Crystal & Space group & System & Functional & Remark & Result \\
\hline
GaTiAsO$_6$ & P4$_2$nm & at 300 kelvin & ML-r²SCAN & - & isotopically pure lattice thermal conductivity 12.6 W/m·K \\
cubic Ta$_3$Al$_2$C (100)/trigonal CaI$_2$ (0001) contact & - & - & ML-r2SCAN+rVV10 with HSE06 band edges & this method failed a lab check & Φ$_{Bn}$ 0.84 eV \\
La$_4$N$_2$SeS$_2$ & C2/m & single La ↔ Se site swap, charge: 0 & ML-r2SCAN+rVV10 & - & energy cost of swapping two nearby atoms 6.62 eV \\
Cr2CuFe3 & Cmmm & - & ML-r²SCAN & - & E$_f$ 0.21 eV atom⁻¹ \\
CsNiP$_3$O$_9$ & R3 & - & ML-HSE06 & - & high-frequency relative permittivity 2.46 \\
RuAl(110) on BaO(110) (rock salt structure) & - & - & ML-r2SCAN+rVV10 with HSE06 band edges & - & Φ$_{Bn}$ 0.51 eV \\
Zr$_4$IrNi$_3$ & P2$_1$/c & - & ML-r²SCAN & - & estimated energy band gap 0.00 eV \\
fcc Ag (100)/tetragonal FeGa$_3$ (001) contact & - & - & ML-r2SCAN+rVV10 with HSE06 band edges & this method failed a lab check & Φ$_{Bn}$ 0.50 eV \\
non-crystalline Si0.81Zr0.1In0.06Zn0.03O1.94 & - & - & ML-r2SCAN+rVV10 & a learned potential made the glass & formation energy per atom (E$_{form}$) -2.93 eV atom⁻¹ \\
Tl$_3$InTe$_4$As$_4$S$_8$ (110) & Immm & - & ML-RPBE & - & energy of adsorption of CO (GGA-RPBE) -0.03 eV \\
a-TaTeSe (atomic ratio Ta:Te:Se = 37:49:14) & - & - & ML-r2SCAN+rVV10 & a learned potential made the glass & modulus of elasticity in tension 40.0 GPa \\
NbZn$_2$Co$_5$NiPt (116) & C2 & - & ML-LDA & - & E$_{vac}$ − E$_F$ 5.07 eV \\
P21/c Ba2TiO4(10-1) on P63/mmc C(0001) & - & - & ML-r2SCAN+rVV10 & this method failed a lab check & separation work 0.31 J m-2 \\
YCu2ScO2Se2 & P4mm & - & ML-r2SCAN+U and HSE06 & - & high-frequency relative permittivity 7.11 \\
Ca$_2$MgAsP (010) & Cmc2$_1$ & - & ML-r2SCAN+rVV10 & - & surface formation energy 0.97 J m-2 \\
Al$_5$Cr$_5$Te$_6$S$_4$ & Ibam & - & ML-r2SCAN+rVV10 & - & plasma energy ħω_p 1.13 eV \\